Estimates for ideal, clean interfaces

Task: estimate the ML-estimated r²SCAN+rVV10 result for VSi-terminated V3Si(001) covered by Ca(001) (remark: this method has passed no lab check, and failed one on pairs that react).
Answer: work of separation 2.29 J/m²

Q: What does ML-estimated r²SCAN+rVV10 give for cubic Co2MnSi(111) on fcc Pt(111)?
A: The work of separation is 4.77 J/m².

Task: estimate the ML-estimated r²SCAN+rVV10 result for R-3c Ti2O3(0001) on Fm-3m LaH2(111).
Answer: work of separation 1.64 J/m²

Q: What does ML-estimated r²SCAN+rVV10 give for trigonal IrGe4(10-11) on orthorhombic V2B3(010)?
A: The work of separation is 3.77 J/m².

Task: estimate the ML-estimated r²SCAN+rVV10 result for rhombohedral Sb(0001) on tetragonal CoGa3(111).
Answer: work of separation 0.96 J/m²

Q: What does ML-estimated r²SCAN+rVV10 give for Pm-3m MgAu(111) on Pm-3m YbIn(111)?
A: The work of separation is 2.08 J/m².

Q: What does ML-estimated r²SCAN+rVV10 give for tetragonal VNi3(001) on orthorhombic NiSi(001)?
A: The work of separation is 4.42 J/m².

Task: estimate the ML-estimated r²SCAN+rVV10 result for orthorhombic Pt2Ge3(100) on bcc V(110).
Answer: work of separation 3.96 J/m²

Q: What does ML-estimated r²SCAN+rVV10 give for face-centered cubic Ni(100) on tetragonal Cr5B3(001)?
A: The work of separation is 6.04 J/m².

Task: estimate the ML-estimated r²SCAN+rVV10 result for C2/m TaAs2(20-1) on Pnma Ca2GeO4(100) (remark: this method failed a lab check: work of separation).
Answer: work of separation 0.6 J/m²

Q: What does ML-estimated r²SCAN+rVV10 give for hexagonal YB2(11-20) on oP10-CrB4(101)?
A: The work of separation is 3.52 J/m².

Task: estimate the ML-estimated r²SCAN+rVV10 result for Pm-3n V3Sb(100) on P4132 Ta3Al2C(100).
Answer: work of separation 4.6 J/m²

Task: estimate the ML-estimated r²SCAN+rVV10 result for fcc Rh(111) on cubic ZnSe(111)B (remark: this method failed a lab check: work of separation).
Answer: work of separation 1.99 J/m²

Q: What does ML-estimated r²SCAN+rVV10 give for rhombohedral Ba3Nb2O8(0001) on α-GaGeTe(0001)?
A: The work of separation is 0.26 J/m².

Q: What does ML-estimated r²SCAN+rVV10 give for cubic TiN(100) on cubic SrHg(100)?
A: The work of separation is 1.06 J/m².

Q: What does ML-estimated r²SCAN+rVV10 give for hexagonal Co(0001) on chalcopyrite AgAlTe2(110) (remark: this method failed a lab check: work of separation)?
A: The work of separation is 1.46 J/m².